ScCu2 (space group Fd-3m, no. 227) was studied in ML-r2SCAN, where its unscreened Drude plasma frequency ħω_p equals 4.92 eV.
Within ML-r2SCAN, CoNi2Y (space group I4/mmm, no. 139) is found to have an unscreened Drude plasma frequency ħω_p of 3.75 eV.
YSr2CaZn (space group P4/mmm) was studied in ML-r2SCAN, where its unscreened Drude plasma frequency ħω_p equals 2.39 eV.
LaRh4Sn6 (space group I-42m) was studied in ML-r2SCAN, where its unscreened Drude plasma frequency ħω_p equals 2.82 eV.
Sc14ZnSi (space group Amm2, no. 38) was studied in ML-r2SCAN, where its unscreened Drude plasma frequency ħω_p equals 1.34 eV.
Mg3RuZr (space group Pmma, no. 51) was studied in ML-r2SCAN, where its unscreened Drude plasma frequency ħω_p equals 3.62 eV.
Within ML-r2SCAN, Y2Cu3In (space group Fmmm, no. 69) is found to have an unscreened Drude plasma frequency ħω_p of 4.32 eV.
Within ML-r2SCAN, Mo3Ti2AgZn3 (space group P-62m) is found to have an unscreened Drude plasma frequency ħω_p of 3.22 eV.